Predictions of a model fitted to DFT:

Ag2MgSnSe4 (P-42m), Ag and Mg on each other's sites, charge: 0 by ML-r²SCAN → energy to exchange two nearby atoms 0.09 eV
Mg5Cu4SiPt6 (Immm) by ML-r2SCAN, quasi-harmonic to first order → mean linear thermal expansion at 300 K by r2SCAN 12.8 10⁻⁶/K
Mn2Al2FePtO8 (Pnma, #62) by ML-HSE06 → electronic permittivity 4.81
InP/CdMgS (Cd content 6.25%) heterojunction on GaAs(001) by ML-HSE06+SOC (remark: this method failed a lab check) → hole barrier from the first layer into the second 2.11 eV
Mn2BeO3 (Cc, #9) by ML-r2SCAN+rVV10 → estimated band gap 1.56 eV
FrEu(SeO4)2 (P-3, #147) by ML-r²SCAN → electron effective mass 19.3 m_e
Cu4ZrTe4 (I-42m), (101) surface by ML-r2SCAN+rVV10 → ionization potential 4.90 eV
Y2Ag2Si3(130) (Cmcm, #63) by ML-r²SCAN → work function 3.96 eV
Li2Cr2O7 (Fdd2), (111) surface by ML-r2SCAN+rVV10 → ionization potential 8.02 eV
largely disordered CaW gate electrode on amorphous HfO2, with 4.5 O/nm² at the interface by ML-r²SCAN (remark: a learned potential made the glass; this method failed a lab check) → effective work function 3.37 eV
MgGe(221) (Pm-3m, #221) by an ML model of the study of adsorption in HSE06 (starting from r2SCAN's structures) → adsorption energy of O by HSE06 -0.77 eV
ordered SrTe0.5Se0.5 (P3m1, #156), Sr interstitial (Sr_i), in the growth that favours it most by ML-r2SCAN+rVV10 with HSE06 band edges (remark: further charges may be stable) → formation energy with Fermi level in mid gap 1.02 eV
R-3 MnTiO3(0001) on F-43m AlSb(111)B by ML-r2SCAN+rVV10 (remark: this method failed a lab check) → work of separation 1.39 J/m²
glassy 35Nb2O5-31.7Al2O3-33.3SrO (mol%) by ML-r²SCAN (remark: a learned potential made the glass) → static dielectric constant 13.7
amorphous N0.8Nd0.2O1.5/Si gate stack by ML-r2SCAN with hybrid band edges (remark: a learned potential made the glass; this method failed a lab check; 4f levels left out) → electron barrier 1.60 eV
La3YMgSi5 (P-3m1, #164) by ML-r²SCAN → estimated band gap 0.00 eV
Sr2NdAlO5 (P21, #4) by ML-r²SCAN (remark: without LO-TO splitting) → highest zone-center phonon 792 cm-1
Sc4Ti4Mn2In2O21 (P1, #1), substitutional I on the O site (IO) by ML-r2SCAN with HSE06 band edges (remark: further charges may be stable) → transition level above valence band (+1/0) 2.88 eV
Ca3YMn2W2O12 (P1, #1), migration of the Ca vacancy, ion charge: 2, path: the easiest by ML-r2SCAN+U on a learned potential's paths → migration barrier 2.01 eV
BaIrP(111) (Cmce, #64) by ML-r²SCAN → adsorption energy of C by r2SCAN 2.38 eV
Rh2Se2O (P63mc) by ML-rev-vdW-DF2 → formation energy -0.51 eV/atom
Tc3Ir (P63/mmc, #194) by ML-r²SCAN → plasma frequency 6.61 eV
Dy2FeO4(100) (C2/m, #12) by ML-r²SCAN (remark: 4f levels left out) → ionization potential 3.61 eV
WO2Cl2 (Pmm2, #25) by ML-HSE06 → electronic permittivity 3.71
Ba2Ag(10-10) (P63/mmc, #194) by ML-r2SCAN+rVV10 → work function 2.43 eV
Li21Cu7Ni35Pd3(100) (P42/m, #84) by ML-RPBE → adsorption energy of CH3 by RPBE 0.49 eV
MgZn5P (P4/mmm, #123) by ML-r²SCAN → estimated band gap 0.00 eV
TiRh3/ZnS (110) interface by ML-r2SCAN with HSE06 band edges (remark: this method failed a lab check) → electron barrier 1.27 eV
HfMgPd2Pt12 (I222, #23) by ML-PBEsol → resistivity at 300 K 32.0 μΩ cm
Sc3Tc gate electrode on amorphous SiO2 by ML-r²SCAN (remark: a learned potential made the glass) → unrelaxed work of separation 3.22 J/m²
La2O3 (110) (Ia-3)/BaGeO3 (001) (P212121) junction, lattice match 2 by ML-r2SCAN+rVV10 with HSE06 band edges → valence offset (film less substrate) 1.22 eV
LiGaFeAl (F-43m) by ML-r²SCAN → estimated band gap 0.00 eV